Neither calculated nor measured, every value below is a machine-learned model's estimate of what the named method would find. Some random noise has been added.

Our surrogate r2SCAN estimate of the dopant segregation energy for Sn substituting for Si located at the SiGe(110)/LaGe boundary (remark: an idealized interface) is about -0.6 eV.
Based on surrogate HSE06, the pair binding energy for Zr at an interstitial site in the first coordination shell of the Au_i defect in bixbyite Y2O3 (remark: all defects neutral) is estimated at 3.23 eV.
What does surrogate HSE06 give for the neutral binding energy (referenced to the two isolated neutral defects, positive if pairing is favoured) of substitutional F on the O site and B at a site normally held by Be side by side in BeO? 1.33 eV.
As for Mn at a site normally held by Zn next to B at an interstitial site in ZnTe (remark: all defects neutral), the pairwise binding energy with surrogate HSE06 comes out at 3.21 eV.
Note on an extra Zr atom between lattice sites located at the Si(110)/Hf (hcp) boundary (remark: an idealized interface): segregation energy (negative when the best interface site is more stable than a site inside the semiconductor) with surrogate r2SCAN is about -2.5 eV.
We report the surrogate HSE06 pairing energy (isolated neutral defects minus neutral pair, positive if bound) for the Zn interstitial and the Au_i defect in adjacent positions in the silicon lattice as 1.1 eV.
With surrogate HSE06, the complex binding energy (sum of the two neutral formation energies minus that of the neutral pair) for As occupying one O site adjacent to a single H atom replacing O in quartz-type GeO2 is about 0.7 eV.
The surrogate HSE06 functional places the association energy (energy released on pairing, with all species neutral) for Al2O3 (C2/m) containing the Cl interstitial and the P_O substitutional defect as nearest neighbours at 1.51 eV.
The work of separation (relaxed, with the impurity staying on whichever surface gives the lower energy) obtained with surrogate r2SCAN for Sc(0001) on TaN-ended TaN(0001) (ε-TaN structure) with 8.6e14 C atoms per square centimetre trapped beneath the film (remark: not checked against measurements) is about 1.2 J/m2.
Density functional theory with surrogate HSE06 puts the pair binding energy (neutral charge states, negative if unbound) for one S atom in place of a host Ge atom next to the Br_Si substitutional defect in SiGe, ordered as zinc blende (the real alloy is random) at 2.8 eV.
If you need the energy of segregation (dopant at the optimal interface site minus dopant in the semiconductor) for an extra Sc atom between lattice sites at the Si(001) face beneath a layer of Ag3Sn (remark: an idealized interface), surrogate r2SCAN gives -1.9 eV.
We consider one B atom in an interstitial position at the junction of Nb3Ga2 and Si(110) (remark: an idealized interface), for which the surrogate r2SCAN interface segregation energy (referenced to the dopant inside the semiconductor, negative if the best interface site attracts it) is -3.0 eV.
Going by surrogate r2SCAN, the interfacial segregation energy for Ga on a host lattice site at the Be/Ge(110) interface (remark: an idealized interface) should be -0.5 eV.
Based on surrogate r2SCAN, the dopant segregation energy (positive if the dopant prefers the semiconductor interior to every interface site) for substitutional Sn on the Si site at the interface of Yb3Si5 (AlB2 type with ordered vacancies) on SiGe(001) (remark: an idealized interface) is estimated at -0.2 eV.
For a layer of Au(001) on a substrate of B-ended NbB2(0001) (aluminium diboride structure) with H at 4.0 atoms per nm² sandwiched between them (remark: this method has passed no lab check, and failed one on pairs that react), surrogate r2SCAN+rVV10 gives the relaxed work of separation (cost per unit area of detaching the film, with the impurity on the more favourable face) as 1.8 J/m².
Note that the surrogate r2SCAN energy of segregation (dopant at the optimal interface site minus dopant in the semiconductor) for the S_i defect at the interface that SiGe(110) forms with VNi2Ga (remark: an idealized interface) is about -2.06 eV.
The entry for SiGe containing substitutional N on the Si site and Y on the Si sublattice as nearest neighbours records the surrogate HSE06 neutral complex binding energy as 1.6 eV.
